amorphous Fe17B3Sb7Te73; ML-r2SCAN (remark: a learned potential made the glass); static dielectric constant 30.1
amorphous 37.9Y2O3-38.6CaO-23.4MgO (mol%); ML-r2SCAN (remark: a learned potential made the glass); static dielectric constant 16.1
amorphous 40SnO2-35SiO2-25ZnO (mol%); ML-r2SCAN (remark: a learned potential made the glass); static dielectric constant 10.0
amorphous Si79Zr14B7 oxide; ML-r2SCAN (remark: a learned potential made the glass); static dielectric constant 4.85
amorphous 22B2O3-21.3La2O3-42.5SiO2-14.2Al2O3 (mol%); ML-r2SCAN (remark: a learned potential made the glass); static dielectric constant 9.9
amorphous Al78Mg22 oxynitride with 8% N; ML-r2SCAN (remark: a learned potential made the glass); static dielectric constant 8.8
amorphous Al60Hf40 oxynitride with 50% N; ML-r2SCAN (remark: a learned potential made the glass); static dielectric constant 15.4
amorphous Si21Sn79; ML-r2SCAN (remark: a learned potential made the glass); static dielectric constant 23.2
amorphous Mo48P34Hf12Al6 oxide; ML-r2SCAN (remark: a learned potential made the glass); static dielectric constant 9.0
amorphous Ba75N25 (2.700 g/cm3); ML-r2SCAN (remark: a learned potential made the glass); static dielectric constant 17.0
amorphous 83.7ZnO-16.3Ta2O5 (mol%); ML-r2SCAN (remark: a learned potential made the glass); static dielectric constant 15.9
amorphous 66.3ZnO·16.3In2O3·17.4SnO2; ML-r2SCAN (remark: a learned potential made the glass); static dielectric constant 14.6
amorphous As24Ge7S69; ML-r2SCAN (remark: a learned potential made the glass); static dielectric constant 7.07
amorphous 65.6ZrO2-23.3TiO2-11.1La2O3 (mol%); ML-r2SCAN (remark: a learned potential made the glass); static dielectric constant 24.6
amorphous 80SrO-8.1In2O3-11.9TiO2 (mol%); ML-r2SCAN (remark: a learned potential made the glass); static dielectric constant 14.3
amorphous 69.3SiO2-20.9Na2O-9.8B2O3 (mol%); ML-r2SCAN (remark: a learned potential made the glass); static dielectric constant 5.19